Machine-learning estimates, not calculations

ZB gallium arsenide, phosphorus–hydrogen defect pair (P(As)–H(i)) by surrogate hybrid DFT (HSE06) => E_bind ((P(As)-H(i))^{1+} from P(As)^{0} + H(i)^{1+}, energy released on pairing) 0.42 eV
InGaZnO4 (P2/m), N on O's site next to Zr on Zn's site, an ordered alloy by ML-hybrid DFT (HSE06) (remark: shallow levels aren't counted) => (1+/2+) defect level above the top of the valence band 0.81 eV
Si (Fd-3m), Hf migration by the interstitial mechanism, diamond-cubic, charge +2 by surrogate hybrid DFT (HSE06) => migration barrier 2.07 eV
ferroelectric orthorhombic hafnium oxide, tin–nickel defect pair (Sn(Hf)–Ni(i)) by estimated hybrid DFT (HSE06) => E_bind (neutral pair from neutral constituents, energy released on pairing) 0.42 eV
wurtzite gallium nitride, nitrogen–fluorine defect pair (N(Ga)–F(i)) by ML-hybrid DFT (HSE06) => E_bind (neutral pair from neutral constituents, energy released on pairing) 2.9 eV
corundum (alumina), beryllium–zinc defect pair (Be(Al)–Zn(Al)) by surrogate hybrid DFT (HSE06) => E_bind ((Be(Al)-Zn(Al))^{1+} from Be(Al)^{1+} + Zn(Al)^{0}, energy released on pairing) 0.5 eV
4H-silicon carbide, magnesium–palladium defect pair (Mg(Si)–Pd(Si)) by ML-predicted hybrid DFT (HSE06) (remark: shallow levels aren't counted) => (0/1+) defect level above the top of the valence band 0.22 eV
alpha-quartz SiO2 (P3221), Y on Si's site next to Zr on Si's site by ML-estimated hybrid DFT (HSE06) (remark: shallow levels aren't counted) => (1−/0) defect level above the top of the valence band 2.43 eV
BeO (P63mc), Ga migration by the interstitial mechanism, wurtzite, charge +1 by ML-predicted hybrid DFT (HSE06) => migration barrier 0.79 eV
rhombohedral lithium tantalate, palladium hopping between interstitial positions, +1 charge state by ML-hybrid DFT (HSE06) => migration barrier 1.26 eV
orthorhombic nickel monosilicide, nickel-vacancy-assisted migration of nickel-site boron by ML-DFT (r2SCAN) => migration barrier 2 eV
hexagonal lanthanum oxide, carbon–carbon defect pair (C(La)–C(O)) by surrogate hybrid DFT (HSE06) => E_bind (neutral pair from neutral constituents, energy released on pairing) 4.37 eV